According to ML-DFT (r2SCAN), tetragonal DyGa4 in I4/mmm has a plasma frequency of 5.22 eV.
At the ML-DFT (r2SCAN) level, hexagonal Lu3ZrN4 in P6_3/mmc shows a plasma frequency of 2.32 eV.
According to ML-DFT (r2SCAN), rhombohedral Ga3FeNi4Ag3Pt in R3m has a plasma frequency of 4.89 eV.
According to ML-DFT (r2SCAN), orthorhombic Cu6Au5Ga in Cmmm has a plasma frequency of 7.41 eV.